Estimated by a model fitted to DFT

When the 1NN complex of substitutional Mo on the Hf site with W substituting for Hf in polar orthorhombic HfO2 is calculated with ML-estimated HSE06, the binding energy (positive if they attract) (Mo_Hf(+1) + W_Hf(+2) → Mo_Hf–W_Hf(+3)) is -0.06 eV.